Machine-learning estimates, not calculations

| formula | symmetry | case | method | result |
|---|---|---|---|---|
| Ga2O3 | C2/m | migration of interstitial Sc, β-phase, charge +3 | ML-r2SCAN | migration enthalpy 0.82 eV |
| BeO | - | Sb atom at an interstitial site in charge state -1, wurtzite | estimated r2SCAN | energy barrier for diffusion (excluding formation) 1.33 eV |
| MgO | Fm-3m | vacancy-mediated Fe diffusion, rock-salt, on Mg's site, paired with a vacancy of Mg, charge -1 | surrogate HSE06 | migration barrier 1.98 eV |
| monoclinic ZrO2 | - | Mn interstitial in the 0 charge state | ML-r2SCAN | rate-limiting migration barrier 2.5 eV |
| YOF | R-3m | Ta_Y with a neighbouring V_Y carrying total charge -1, rhombohedral | ML-predicted HSE06 | kinetic barrier to long-range diffusion 3.38 eV |
| zinc-blende GaSb | - | Pt interstitial carrying total charge 0 | ML-predicted HSE06 | diffusion barrier 0.48 eV |
| ZnO | P63mc | interstitial S diffusion, wurtzite, charge -2 | estimated r2SCAN | rate-limiting migration barrier 1 eV |
| AlAs | - | -4 state of vacancy-mediated Sr_Al (V_Al partner), zinc-blende | estimated HSE06 | long-range migration barrier 2.37 eV |
| ZnS | F-43m | 0 state of Hf interstitial, zinc-blende | surrogate r2SCAN | long-range migration barrier 1.31 eV |
| polar orthorhombic HfO2 | - | In on the Hf site paired with a Hf vacancy carrying total charge -5 | ML-r2SCAN | hopping barrier for long-range diffusion 2.36 eV |
| SiC | F-43m | Mo substituting Si and migrating via a Si vacancy in the +1 charge state, 3C | ML-estimated HSE06 | energy barrier for diffusion (excluding formation) 5.88 eV |
| θ-Al2O3 | - | interstitial N carrying total charge +1 | ML-estimated HSE06 | energy barrier for diffusion (excluding formation) 1.78 eV |